In place of calculations or measurements, all entries below give a machine-learned model's estimate of what the named method would yield. Some random noise has been added.

The estimated r2SCAN data give the relaxed work of separation (cost per unit area of detaching the film, with the impurity on the more favourable face) for Cu3Au(111)/CrB-type VB(101) with H at 13.3 atoms per nm² between film and substrate (remark: not checked against measurements) as about 1.3 J/m2.
Estimated HSE06 predicts the defect binding energy (pair and separate parts all uncharged, positive means bound) for a complex of a substitutional Mg atom and Li substituting for Ge at nearest-neighbour separation in Ge to be about 1.8 eV.
The estimated r2SCAN+rVV10 result for the interfacial work of separation of the Nb(110)/SrO-ended cubic perovskite-type SrTiO3(001) boundary decorated with C impurities at 9.9e14 cm⁻² (remark: this method failed a lab check: a work of adhesion's change between two substrates) is 1.4 J/m2.
Here the solute segregation energy (energy with the dopant at its preferred interface site less that with it in the semiconductor) for the S_Si substitutional defect located at the SiGe(110)/Y3Si5 (AlB2 type with ordered vacancies) boundary (remark: an idealized interface) is given by estimated r2SCAN as -3.7 eV.
The pairwise binding energy that estimated HSE06 assigns to a pair of adjacent defects in SiGe comprising a single B atom replacing Si and S at an interstitial site (remark: all defects neutral) is 0.66 eV.
Turning to the Pd(111)/Pt-ended delafossite-type PtCoO2(0001) stack with a sheet density of 8.3e14 O atoms per cm² between the layers (remark: not checked against measurements), the estimated r2SCAN relaxed separation work amounts to about 2.5 J/m2.
Next is an overlayer of RuAl(110) on orthorhombic perovskite-type SrHfO3(001) with Ti at 3/4 monolayer coverage at the buried interface (remark: this method failed a lab check: a work of adhesion's change between two substrates), where estimated r2SCAN+rVV10 puts the relaxed work of separation (impurity left on the energetically preferred surface) at 2.22 J/m2.
Within the estimated HSE06 approximation, the neutral complex binding energy for the nearest-neighbour configuration of the C-on-Ge substitution and substitutional N in germanium takes the value 0.4 eV.
